Approximate values from a learned model for materials that may not exist

a-Si17.2La10.2Zr7.7O65; ML-r2SCAN+rVV10 (remark: a learned potential made the glass); formation energy: -3.38 eV/atom
amorphous Si82Ta10N8 oxynitride with 44% N; ML-r2SCAN+rVV10 (remark: a learned potential made the glass); formation energy: -1.99 eV/atom
a-In21Hf7.5Nb7.1O64.3; ML-r2SCAN+rVV10 (remark: a learned potential made the glass); formation energy: -2.50 eV/atom
a-Ta23.8Mg8.4O67.8; ML-r2SCAN+rVV10 (remark: a learned potential made the glass); formation energy: -3.04 eV/atom
amorphous FeCoBP alloy (atomic ratio Fe:Co:B:P = 60:3:25:12); ML-DFT (r2SCAN) (remark: a learned potential made the glass); formation energy: -0.07 eV/atom
a-Te17.6Si9.7La7.3O65.5; ML-r2SCAN+rVV10 (remark: a learned potential made the glass); formation energy: -2.16 eV/atom
amorphous FeCoB alloy (atomic ratio Fe:Co:B = 77:14:9); ML-DFT (r2SCAN) (remark: a learned potential made the glass); formation energy: 0.07 eV/atom
amorphous Ge10Zn13Bi15Te62; ML-r2SCAN+rVV10 (remark: a learned potential made the glass); formation energy: -0.09 eV/atom
a-TaGeSbS (atomic ratio Ta:Ge:Sb:S = 7:44:18:31); ML-r2SCAN+rVV10 (remark: a learned potential made the glass); formation energy: -0.12 eV/atom
a-GeTeSe (atomic ratio Ge:Te:Se = 16:13:71); ML-r2SCAN+rVV10 (remark: a learned potential made the glass); formation energy: -0.05 eV/atom
a-B25.4K24.4O50.2; ML-r2SCAN+rVV10 (remark: a learned potential made the glass); formation energy: -2.43 eV/atom
amorphous Cu62Hf38 oxide; ML-r2SCAN+rVV10 (remark: a learned potential made the glass); formation energy: -2.41 eV/atom
amorphous Si84Mo16 oxynitride with 38% N; ML-r2SCAN+rVV10 (remark: a learned potential made the glass); formation energy: -2.07 eV/atom
a-Zr28.7Si4.7O66.7; ML-r2SCAN+rVV10 (remark: a learned potential made the glass); formation energy: -3.56 eV/atom
amorphous Ti66Te34 oxide; ML-r2SCAN+rVV10 (remark: a learned potential made the glass); formation energy: -2.53 eV/atom
amorphous Ge49Si17S27Te7; ML-r2SCAN+rVV10 (remark: a learned potential made the glass); formation energy: -0.07 eV/atom